Estimates, from a fitted model

# ML-estimated enthalpy of formation from the elements [eV atom⁻¹]
GdCoO2.6712Cl0.2968, -2.6
LiTl7Te4S9, -0.30
Li14.778Eu1.642Si4, -0.29
HfMn₂Be₂₄Nb, -0.17
Tb3Ho4Cl3O9, -3.7
Ba₂SnH₈O₈, -1.7
Y₀.₂Gd₀.₈FeO₂.₉₆₈, -2.8
Lu₆Ge₄S₁₇, -1.5
In₁₃Ni, -0.06
Eu₂W₄O₁₁, -2.5
Sr₅Fe₄S₁₁ (Pmn2₁), -1.5
Cu3C, 0.35
NbZn₂HO₅, -2.1
P₀.₉₄As₀.₀₆O₁.₉₆, -2.2
Sb2.56As1.44, -0.04
La₂Pt₁₇, -0.37